{"compound": "rubidium hexafluoroantimonate", "space_group": "R3̄", "method": "ML-r2SCAN meta-GGA", "m_h (∥ ab) [mₑ]": 20.7}